trigonal Zn2Ge4O9 [P-3c1, No. 165] | ML-r2SCAN+U | electron effective mass 0.3 m₀